Estimated by a model fitted to DFT

* α-GaN, pair made of vanadium in an interstitial position and a Si substitutional on Ga: ML-HSE06 (remark: shallow levels aren't counted) charge-state transition level (+/0) referenced to the VBM 3.15 eV
* α-Al2O3 (R-3c), Br on O's site next to Ge on Al's site: ML-estimated HSE06 stabilization energy of the pair in Br_O(+1) + Ge_Al(+1) → Br_O–Ge_Al(+2) -0.3 eV